Estimates for ideal, clean interfaces

1. Ti$_{2}$GaN (0001) [P6$_{3}$/mmc]/K$_{3}$Sb (0001) [P6$_{3}$/mmc] interface: estimated r2SCAN+rVV10 (remark: this method failed a lab check: work of separation) work of interfacial separation 0.84 J/m^2
2. NiSi (011) [Pnma]/RbAlF$_{4}$ (100) [P4/mbm] interface: estimated r2SCAN+rVV10 (remark: this method failed a lab check: work of separation) work of interfacial separation 0.6 J/m^2
3. I4/mmm SrGa4(101) on Fd-3m ScNi2(110): estimated r2SCAN+rVV10 work of interfacial separation 3.1 J/m^2
4. Y$_{5}$Si$_{3}$ (0001) [P6$_{3}$/mcm]/CuAu (001) [P4/mmm] interface: estimated r2SCAN+rVV10 work of interfacial separation 3.41 J/m^2
5. Hf$_{5}$Si$_{3}$ (10$\bar{1}$0) [P6$_{3}$/mcm]/Cs$_{2}$PtC$_{2}$ (10$\bar{1}$0) [P$\bar{3}$m1] interface: estimated r2SCAN+rVV10 (remark: this method failed a lab check: work of separation) work of interfacial separation 0.63 J/m^2
6. AlAsO$_{4}$ (01$\bar{1}$2) [P3$_{1}$21]/KI (110) [Fm$\bar{3}$m] interface: estimated r2SCAN+rVV10 work of interfacial separation 0.39 J/m^2
7. CaZrO$_{3}$ (100) [Pnma]/Mg$_{2}$GeO$_{4}$ (110) [Fd$\bar{3}$m] interface: estimated r2SCAN+rVV10 work of interfacial separation 3.1 J/m^2
8. Pm-3m Ti3AlC(111) on Fm-3m VN(100): estimated r2SCAN+rVV10 work of interfacial separation 3.44 J/m^2
9. Tc (0001) [P6$_{3}$/mmc]/Bi$_{2}$Se$_{3}$ (0001) [R$\bar{3}$m] interface: estimated r2SCAN+rVV10 (remark: this method failed a lab check: work of separation) work of interfacial separation 2.02 J/m^2
10. Zr$_{3}$Ge (100) [P4$_{2}$/n]/LaAlO$_{3}$ (01$\bar{1}$2) [R$\bar{3}$c] interface: estimated r2SCAN+rVV10 (remark: this method failed a lab check: work of separation) work of interfacial separation 1.93 J/m^2
11. Ti$_{5}$Al$_{2}$C$_{3}$ (0001) [R$\bar{3}$m]/ZnRh$_{2}$O$_{4}$ (111) [Fd$\bar{3}$m] interface: estimated r2SCAN+rVV10 (remark: this method failed a lab check: work of separation) work of interfacial separation 4 J/m^2
12. HfB$_{12}$ (111) [Fm$\bar{3}$m]/TiO$_{2}$ (101) [P4$_{2}$/mnm] interface: estimated r2SCAN+rVV10 (remark: this method failed a lab check: work of separation) work of interfacial separation 2.53 J/m^2